These calculated values have been blurred a little, so none is exact

Q: What does approximate HSE06 give for Ta on the Hf sublattice with a single Sc atom replacing Hf as its nearest neighbour in polar orthorhombic HfO2 (remark: some electrons of Sc_Hf–Ta_Hf(-4) may be the host's own; some electrons of Ta_Hf(-3) may be the host's own)?
A: The binding energy of the pair in charge state -4 is -0.1 eV.

Task: estimate the approximate HSE06 result for Al substituting for Si in the first coordination shell of a single Ge atom replacing Si in α-quartz SiO2.
Answer: binding energy (positive if they attract) (Fermi level at mid-gap) 0.25 eV

Q: What does approximate HSE06 give for a vacancy on the C site paired with a H interstitial in beta-SiC?
A: The binding energy (positive if they attract) (v_C(+1) + H_i(-1) → v_C–H_i(0)) is 2.07 eV.